All values below are estimates from a machine-learned model of what the named method would give, not calculations or measurements. Some random noise has been added.

In the case of Sn substituting for Si located at the Si(001)/Ti3Sb boundary (remark: an idealized interface), the interface segregation energy from ML-estimated r2SCAN is -0.4 eV.
The pair binding strength (energy by which the neutral pair lies below its separate neutral constituents) for one Zr atom in an interstitial position in the first coordination shell of an interstitial Zr atom in wurtzite ZnO, according to ML-estimated HSE06, is -0.2 eV.
Going by ML-estimated HSE06, the pair binding energy (energy of the isolated neutral defects minus that of the neutral pair) for a defect pair in zinc-blende BAs with Ru substituting for B next to the Li interstitial should be about 0.2 eV.
The relaxed adhesion energy (work per area to split the interface, minimized over which surface keeps the impurity) that ML-estimated r2SCAN+rVV10 assigns to Pt(001) deposited over H at a coverage of 0.44 ML on PtCoO2(01-12) (delafossite structure) (remark: this method has passed no lab check, and failed one on pairs that react) is 2.1 J/m².
With the ML-estimated HSE06 functional, the pairwise binding energy for an interstitial vanadium atom captured by a vacancy left by a missing In atom in InGaAs2 (remark: all defects neutral) works out to about 3.59 eV.
Within the ML-estimated r2SCAN approximation, the interfacial segregation energy (energy at the preferred interface site, taking the semiconductor interior as zero) for NbB on Si(111) with a substitutional Te atom at the interface (remark: an idealized interface) takes the value -1.5 eV.
Note that the ML-estimated HSE06 neutral-pair binding energy (positive when the pair is more stable than its separate neutral parts) for the Fe_B substitutional defect and Hf substituting for B on neighbouring sites in cubic BN is 0.1 eV.
For the In_Si substitutional defect next to the N_i defect in β-Si3N4, the neutral complex binding energy at the ML-estimated HSE06 level of theory is 1.53 eV.
The ML-estimated HSE06 data give the incremental binding energy (separate cluster and interstitial minus the combined complex, all neutral) for a monovacancy with one Mg substituted in its first shell in Si (Fd-3m) with an extra Mo atom between lattice sites attached as 2.3 eV.
System: an extra Cu atom between lattice sites paired with the Pd interstitial at nearest-neighbour distance in La2O3 (P-3m1); functional: ML-estimated HSE06; pair dissociation energy (energy needed to split the neutral pair into isolated neutral defects): 1.2 eV.
We consider C occupying one Si site at the plane of contact between BaGe6 and Si(110) (remark: an idealized interface), for which the ML-estimated r2SCAN interface segregation energy (lowest-energy interface site minus semiconductor bulk site) is -1.33 eV.
The ML-estimated r2SCAN data give the interfacial segregation energy for an extra Li atom between lattice sites located at the Si(001)/amorphous Zr0.9Y0.1O1.95 boundary (remark: an idealized interface; a learned potential made the glass) as -2.22 eV.
Note on the Mo2B/Si(001) heterointerface hosting the Hf_i defect (remark: an idealized interface): interface segregation energy (referenced to the dopant inside the semiconductor, negative if the best interface site attracts it) with ML-estimated r2SCAN is about -2.31 eV.
In the case of Te at a site normally held by Si at the plane of contact between amorphous La0.9Ga0.1O1.5 and SiGe(001) (remark: an idealized interface; a learned potential made the glass), the segregation energy (final minus initial energy as the dopant leaves the semiconductor interior for the best interface site) from ML-estimated r2SCAN is -1.3 eV.
Q: What is the ML-estimated HSE06 complex binding energy (sum of the two neutral formation energies minus that of the neutral pair) for a pair of adjacent defects in 3C-SiC comprising Ni at an interstitial site and substitutional F on the C site? A: 3.12 eV.
Method: ML-estimated HSE06; property: neutral-pair binding energy (positive when the pair is more stable than its separate neutral parts); structure: SiGe (F-43m) containing Li on the Ge sublattice and vanadium substituting for Ge as nearest neighbours; value: 1.64 eV.
In the ML-estimated r2SCAN+rVV10 description of the Pt(001)/Y2Si2O7(110) (thortveitite structure) junction incorporating O at a coverage of 1.10 ML (remark: this method failed a lab check: a work of adhesion's change between two substrates), the relaxed work of separation (impurity left on the energetically preferred surface) is 0.90 J/m2.
Going by ML-estimated r2SCAN, the interface segregation energy (lowest-energy interface site minus semiconductor bulk site) for the RhSi (FeSi type)/Ge(110) interface with the S_Ge substitutional defect (remark: an idealized interface) should be about -2.2 eV.
